Estimates, from a fitted model

Example 2.3. LiGe0.6Si0.4FeO4 has an ML-estimated band gap of 3.36 eV.
Example 2.3. Ga2.87Ge0.13Fe has an ML-estimated modulus of elasticity of 170 GPa.
Example 2.3. K2CaP1.5V0.5O7 has an ML-estimated volume per atom of 14.69 Å³/atom.
Example 2.3. Ba3Gd2As3F27 has an ML-estimated compression modulus of 31 GPa.